crystal, symmetry, case, method, result
Pt₂As(101̄0) surface, P6₃/mmc, -, an ML model of the study of adsorption in HSE06+D4 (starting from r²SCAN's structures), adsorption energy E_ads of CH₃ calculated using HSE06 with the D4 dispersion correction 0.43 eV
TiO2, P42/mnm, (110) surface, an ML model of the study of adsorption in HSE06+D4 (starting from r²SCAN's structures), ΔE_ads of N (HSE06-D4) 2.92 eV
HgIn₂SiP₄(110) surface, I4̄2m, -, ML-RPBE, RPBE Ead(CH₃) 0.55 eV
Sn3Ge7BiSb2Rh3, P4/mmm, (100) surface, ML-r²SCAN, r2SCAN-calculated adsorption energy E_ads for OOH 3.34 eV
Sb₂PSe₂(111) surface, Fddd, -, ML-RPBE, RPBE adsorption energy of H 0.18 eV
La₂MnN₂(112) surface, I4/mmm, -, ML-RPBE, RPBE adsorption energy of N -0.80 eV
Li₂ZnPdGe₂O₈(010) surface, P2₁2₁2₁, -, ML-RPBE, RPBE Ead(CH₃) 0.03 eV
ZrO(101̄1) surface, P6̄2m, -, ML-RPBE, RPBE adsorption energy of N -1.82 eV